# Machine-learning estimates (not first-principles results)

Calculations on BeMnTe2 [P-4m2] with ML-r²SCAN yield a ΔHf of -0.50 eV/atom.